Values estimated by a neural network for materials that may not exist (not calculations).

AlAuCd2F6 (#12) by ML-DFT (r2SCAN) -> mean phonon frequency 254 cm-1
AuSr (#62) by ML-DFT (r2SCAN) -> mean phonon frequency 80 cm-1
TaTiSb (#139) by ML-DFT (r2SCAN) -> mean phonon frequency 164 cm-1
TaFeLa2O7 (#194) by ML-DFT (r2SCAN) -> mean phonon frequency 318 cm-1
Th4Na3CsSe10 (#1) by ML-r2SCAN+rVV10 -> mean phonon frequency 118 cm-1
Y3O3S (#148) by ML-DFT (r2SCAN) -> mean phonon frequency 287 cm-1
TiMgO3 (#1) by ML-DFT (r2SCAN) -> mean phonon frequency 404 cm-1
WP (#109) by ML-DFT (r2SCAN) -> mean phonon frequency 258 cm-1
In2SbTe3 (#164) by ML-r2SCAN+rVV10 -> mean phonon frequency 83 cm-1
CoSiO3 (#61) by ML-r2SCAN+U -> mean phonon frequency 466 cm-1
MgZn2TeO6 (C2/c) by ML-DFT (r2SCAN) -> mean phonon frequency 376 cm-1
CrTaS3 (R-3) by ML-r2SCAN+U -> mean phonon frequency 238 cm-1
Mn2MgO8 (#147) by ML-r2SCAN+U+rVV10 -> mean phonon frequency 433 cm-1
In4As3 (#166) by ML-r2SCAN+rVV10 -> mean phonon frequency 111 cm-1
Cs2LiTlCl6 (R-3m) by ML-r2SCAN+rVV10 -> mean phonon frequency 127 cm-1
Hg2MgS3 (#44) by ML-r2SCAN+rVV10 -> mean phonon frequency 180 cm-1
VU4Ac2Sr6O18 (#2) by ML-r2SCAN+U -> mean phonon frequency 254 cm-1
VCuO2F4 (P21) by ML-r2SCAN+rVV10 -> mean phonon frequency 348 cm-1
Li2CuGeO4 (Pc) by ML-DFT (r2SCAN) -> mean phonon frequency 395 cm-1
Al9AgCaO15 (#161) by ML-DFT (r2SCAN) -> mean phonon frequency 463 cm-1
LaSF (#194) by ML-DFT (r2SCAN) -> mean phonon frequency 199 cm-1
MoCo6CN3 (#149) by ML-DFT (r2SCAN) -> mean phonon frequency 326 cm-1
AuLiO2 (#63) by ML-DFT (r2SCAN) -> mean phonon frequency 344 cm-1
Li14Mn2O9 (P-3) by ML-r2SCAN+U -> mean phonon frequency 409 cm-1
CdTe3PtO (#65) by ML-r2SCAN+U -> mean phonon frequency 147 cm-1
double perovskite HoBa2SbO6 by ML-DFT (r2SCAN) -> mean phonon frequency 293 cm-1
Ti2As2RuRh (Pnma) by ML-DFT (r2SCAN) -> mean phonon frequency 185 cm-1
Ti2TeSe3 (P-3m1) by ML-r2SCAN+rVV10 -> mean phonon frequency 157 cm-1
As2P14Ir7RuO56 (#164) by ML-r2SCAN+U -> mean phonon frequency 497 cm-1
In2AuS4 (#82) by ML-DFT (r2SCAN) -> mean phonon frequency 173 cm-1
Hg9TeSe2S6 (#129) by ML-r2SCAN+rVV10 -> mean phonon frequency 119 cm-1
Cu3Rb3Ge6P10 (#215) by ML-DFT (r2SCAN) -> mean phonon frequency 210 cm-1